{"formula": "MnV6O12", "sg": "No. 148", "xc": "ML-r2SCAN+U", "effective mass of conduction electrons within the a–b plane [m0]": 6.3}
{"formula": "SrScAgSe2S", "sg": "No. 63", "xc": "ML-r2SCAN+SOC", "spin-orbit-induced spin splitting in the conduction band [meV]": 0.0}